Task: estimate the ML model of a learned potential result for glassy GeAsSe (atomic ratio Ge:As:Se = 16:21:63).
Answer: density ρ 4.05 g/cc